# Estimates from a network trained on simulations for real and hypothetical materials (not calculations)

Calculations on a Rh(111) coating on SiC(11−20) (4H type) with ML-r2SCAN+rVV10 with HSE06 band edges yield an n-type SBH of 1.76 eV.
With ML-r2SCAN+rVV10 with HSE06 band edges, we obtain for a SrF2(111) [Fm-3m]/BaSe3(100) [P-42_1m] junction a VBM of SrF2 relative to BaSe3 of -4.35 eV.
Calculations on a (001)-oriented surface of NbO8Ta2 in P-1, triclinic with ML-DFT-PBEsol yield a specific surface energy of 0.55 J m⁻².
Calculations on As4CuFe3Pd in P-43m, cubic with ML-DFT-r2SCAN yield a ΔH_f of -0.04 eV atom⁻¹.
Calculations on Mg on Cu's site in Cu3Ga3Te4Se2 in C2 with ML-r2SCAN+rVV10 with HSE06 band edges (remark: further charges may be stable) yield a trap level E_t − E_v (+/0) of 1.29 eV.
With ML-DFT-r2SCAN, we obtain for Co4Rh6Sc10Sr5 in P2_1/c, monoclinic an estimated band gap of 0.00 eV.
Calculations on P6/mmm SrPd5(0001) on Pm-3m Ba3SnO(100) with ML-r2SCAN+rVV10 (remark: this method failed a lab check) yield a work of separation of 2.68 J m⁻².
With ML-DFT-r2SCAN, we obtain for a-Si-Se-Ge (39 at.% Se and 14 at.% Ge, balance Si) (remark: a learned potential made the glass) an ε(0) of 11.0.
With ML-DFT-r2SCAN, we obtain for AgAlCr4S8 in F-43m an estimated band gap of 1.43 eV.
With ML-DFT-r2SCAN, we obtain for paired Al-on-Hf and Hf-on-Al antisites in Al3Hf4 in P6/mmm, hexagonal (charge: 0) a formation energy of a close antisite pair of 2.80 eV.
With ML-DFT-HSE06, we obtain for F7P in C2/m, monoclinic an estimated band gap of 8.25 eV.
Calculations on a-Te-Hf-O (cation ratio Te:Hf = 51:49) with ML-r2SCAN+rVV10 (remark: a learned potential made the glass) yield an elastic modulus of 71 GPa.